Machine-learning estimates, not calculations

We ran ML-predicted r²SCAN+rVV10 on Ti3AlC2(0001) (P6_3/mmc) with a Pt2Si3(0001) (P6_3/mmc) overlayer and found that its separation work is 4.2 J m-2.